ML estimates for possibly hypothetical materials (not simulated directly):

formula	symmetry	case	theory	remark	result
NdTl3Fe4O12	Im-3, no. 204	-	ML-r2SCAN+U	-	bulk modulus 183 GPa
Sc2CaO4	C2/c, no. 15	-	ML-r2SCAN+rVV10	-	estimated band gap 4.38 eV
Sc5Fe7Si9Ru5	P-3m1	-	ML-r2SCAN	-	plasma frequency 1.68 eV
Al2O3 (01-12) [R-3c] covered by TlI (111) [Cmcm]	-	-	ML-r2SCAN+rVV10 with HSE06 band edges	-	valence offset (film less substrate) 2.54 eV
Zr3Os/a-SiO2 interface	-	-	ML-r2SCAN	a learned potential made the glass	unrelaxed work of separation 2.77 J/m²
P63/mmc PdTe(10-10) on Ia-3 Gd2O3(110)	-	-	ML-r2SCAN+rVV10 with HSE06 band edges	this method failed a lab check; 4f levels left out	electron barrier 2.75 eV
AgZnGaTe3	Cm, no. 8	nitrogen-on-tellurium substitution (N_Te)	ML-DD-RSH-CAM	further charges may be stable	transition level above valence band (0/-1) 0.02 eV
SrIn3BiS7	R3m, no. 160	-	ML-r2SCAN+rVV10	-	hole mass 1.36 m_e
Ba7Bi23O40(100) slab	C2/m, no. 12	-	an ML model of the study of adsorption in HSE06 (starting from r2SCAN's structures)	-	adsorption energy of S by HSE06 -0.84 eV
Ta2Be6Ni6Mo2Rh	P4mm, no. 99	-	ML-r2SCAN	-	estimated band gap 0.00 eV
In7Sn3Bi2	P2/m	-	ML-r2SCAN	-	shear modulus 8.1 GPa
Td-MoTe2/ML MoSe2	-	-	ML-r2SCAN+rVV10 with HSE06 band edges	this method failed a lab check	electron barrier 0.94 eV
ordered CsRbSi0.5Ge0.5As2	Ibam, no. 72	-	ML-r2SCAN+rVV10	without LO-TO splitting	highest zone-center phonon 388 cm-1
ordered CaGe0.5Si0.5N2	I-4, no. 82	carbon-on-nitrogen substitution (C_N)	ML-DD-RSH-CAM	further charges may be stable	transition level above valence band (0/-1) 2.31 eV
CdS (0001) covered by Sc3Si5	-	-	ML-r2SCAN	-	interface energy -1.08 J/m²
InP–Al0.8125Ga0.1875As0.4375Sb0.5625 heterointerface grown on InP(001)	-	-	ML-HSE06 + spin-orbit coupling	this method failed a lab check	electron barrier from the first layer into the second 0.69 eV
CuAsTeSe	R3m	-	ML-r2SCAN+rVV10	-	estimated band gap 0.04 eV
Ba2BeSi2O7	P-42_1m, no. 113	migration of the beryllium vacancy, ion charge: 2, path: the easiest	ML-r2SCAN on a learned potential's paths	-	migration barrier 1.74 eV
Co3Ni13	Amm2	-	ML-r2SCAN	-	plasma frequency 6.10 eV
F in Ag at 550 K	-	-	ML-r2SCAN	-	free energy of segregation to grain boundaries -0.62 eV
amorphous Si0.74Sc0.2Mg0.06O0.939N0.601	-	-	an ML model of a learned potential	-	density 2.88 g/cm³
GaP	F-43m	P vacancy	ML-HSE06	further charges may be stable	transition level above valence band (0/-1) 1.38 eV
Hg4CdTe5	P21	Te vacancy, in the growth that favours it most	ML-r2SCAN with HSE06 band edges	further charges may be stable	formation energy with Fermi level in mid gap 0.93 eV
Cr3Zr/a-ZrO2 interface	-	-	ML-r2SCAN	a learned potential made the glass; this method failed a lab check	effective work function 3.82 eV